Estimated by a model fitted to DFT

A pair made of the oxygen self-interstitial and tellurium on the oxygen site in baddeleyite-type hafnium oxide was studied in ML-HSE (remark: shallow levels aren't counted), where its transition level below conduction band (+2/0) equals 3.25 eV.
Within ML-estimated HSE, Al on Si's site next to interstitial Cl in HfSiO4 [I41/amd] (remark: shallow levels aren't counted) is found to have a transition level below conduction band (+2/+1) of 6.88 eV.
A pair made of gallium on the silicon site and gold on the carbon site in 4H-silicon carbide was studied in ML-estimated HSE (remark: shallow levels aren't counted), where its transition level below conduction band (0/-1) equals 1.57 eV.
Within ML-predicted HSE, a pair made of tin on the aluminum site and lithium on the aluminum site in AlN (aluminum nitride) (remark: shallow levels aren't counted) is found to have a transition level below conduction band (+1/0) of 4.93 eV.
Within ML-HSE, Ga on Ge's site next to Zn on Ge's site in diamond-cubic Ge [Fd-3m] (remark: shallow levels aren't counted) is found to have a transition level below conduction band (-1/-2) of 0.48 eV.
A pair made of interstitial chlorine and a substitutional palladium dopant in Si (silicon) was studied in estimated HSE (remark: shallow levels aren't counted), where its transition level below conduction band (0/-1) equals 0.16 eV.
W on Zn's site next to interstitial vanadium (V, which isn't a vacancy) in InGaZnO4 [P2/m] (an ordered alloy) was studied in ML-predicted HSE (remark: shallow levels aren't counted), where its transition level below conduction band (+6/+5) equals 1.88 eV.
Within estimated HSE, a pair made of a substitutional sodium dopant and a substitutional magnesium dopant in diamond (carbon) (remark: shallow levels aren't counted) is found to have a transition level below conduction band (+1/0) of 4.01 eV.
Within ML-predicted HSE, a pair made of silicon on the zirconium site and arsenic on the zirconium site in m-zirconia (remark: shallow levels aren't counted) is found to have a transition level below conduction band (+2/+1) of 4.58 eV.
A pair made of interstitial vanadium and iron on the gallium site in GaN (gallium nitride) was studied in ML-estimated HSE (remark: shallow levels aren't counted), where its transition level below conduction band (+3/+2) equals 2.81 eV.